Estimates, from a fitted model

Columns: ML-estimated enthalpy of formation from the elements [eV/atom]; ML-estimated bulk modulus B [GPa]; ML-estimated thermal conductivity [W/m·K]; ML-estimated Debye temperature [K]; ML-estimated coefficient of linear thermal expansion [10⁻⁶ K⁻¹]
NaAs is -0.40 26.3 1.38 242 31
MgBi is -0.27 35.3 16.2 159 18
NbOs is -0.21 273 32.3 326 6.6
Rh₂Se₃ is -0.46 119 3.99 302 10
SrSnTe3 is -0.87 28.3 0.501 159 18
Li2HoV2O6 is -2.84 120 2.83 504 14
CoGe₃ is -0.11 118 15.9 388 14
PrMgO₃ is -3.27 144 4.54 490 10
Hf5Ga6 is -0.54 127 13.0 295 11
Nd₆RuO₁₂ is -3.24 141 1.94 386 9
CaY2F8 is -4.40 92 2.95 435 15
Mn₁.₂Zn₀.₈N₀.₉₁₄ is -0.34 113 12.9 435 14
SiNb is -0.64 196 28.8 528 9
Er₂GaO₄ is -3.41 147 5.3 396 8
GdIr is -0.70 115 19.5 206 9
CaBr₂H₁₂Se₆ is -0.40 13.7 1.11 174 27